O9W2Zn3 in P2_1/m | ML-HSE06 | low-frequency dielectric constant: 7.4